# A fitted model's guesses for known or invented materials (not first-principles results)

| crystal | symmetry | case | theory | frequency below which phonons contribute 90% of κ_L [cm-1] |
|---|---|---|---|---|
| YRhTiO5 | C2/c | at 300 K | ML-r2SCAN | 287 |
| lanthanum scandate (LaScO3) | Pnma, No. 62 | at a temperature of 300 K | ML-r2SCAN | 252 |
| LiMn2SbP6O19 | P-1 | at 300 K | ML-r2SCAN+U | 227 |
| Rb2SiS3 | C2/m, No. 12 | at a temperature of 300 K | ML-r2SCAN+rVV10 | 115 |
| Sr2SmTaO6 | P2_1/c, No. 14 | at a temperature of 300 K | ML-r2SCAN | 187 |
| CsAc(SeO4)2 | P-3, No. 147 | at a temperature of 300 K | ML-r2SCAN | 147 |
| ZnMg2VF8 | Cmmm, No. 65 | at a temperature of 300 K | ML-r2SCAN+U | 235 |
| Rb2PtSi2 | Cmcm | at 300 K | ML-r2SCAN+rVV10 | 180 |
| BaLa2O4 | P1, No. 1 | at a temperature of 300 K | ML-r2SCAN+U | 117 |
| Si2SnS3O3 | Imma, No. 74 | at a temperature of 300 K | ML-r2SCAN | 170 |
| BaCaTiO4 | I4mm, No. 107 | at a temperature of 300 K | ML-r2SCAN | 392 |
| MgBiO(PO4) | P-1, No. 2 | at a temperature of 300 K | ML-r2SCAN | 188 |
| YAsF8 | P2_1/m, No. 11 | at a temperature of 300 K | ML-r2SCAN | 252 |
| HSbO5 | C2/c, No. 15 | at a temperature of 300 K | ML-r2SCAN+U | 182 |
| AcAl4CdAs5S2 | R3m, No. 160 | at a temperature of 300 K | ML-r2SCAN+rVV10 | 141 |
| Zn3SrTb8O16 | P-4m2, No. 115 | at a temperature of 300 K | ML-r2SCAN+U | 165 |